# Predictions of a model fitted to DFT for possibly hypothetical materials (not first-principles results)

With ML-r2SCAN + SOC, we obtain for CaZnZrO4 in Imma a spin splitting of the conduction band of 0 meV.

Calculations on BiCoC<sub>3</sub>O<sub>3</sub> in I4<sub>1</sub>/amd with ML-r2SCAN yield an estimated band gap volume deformation potential of 2.9 eV.